Learned estimates of DFT results for materials that may not exist:

Task: estimate the ML-r2SCAN result for non-crystalline Sc0.52La0.48O1.5 (remark: a learned potential made the glass).
Answer: DC dielectric constant 24

Task: estimate the ML-r2SCAN result for non-crystalline Si0.33Sb0.09Se0.58 (remark: a learned potential made the glass).
Answer: DC dielectric constant 8

Task: estimate the ML-r2SCAN result for non-crystalline germanium gallium oxynitride (Ga/(Ge+Ga) = 0.34, N/(N+O) = 0.09) (remark: a learned potential made the glass).
Answer: DC dielectric constant 9

Q: What does ML-r2SCAN give for non-crystalline Si0.35Hf0.35Y0.3O1.85 (remark: a learned potential made the glass)?
A: The DC dielectric constant is 13.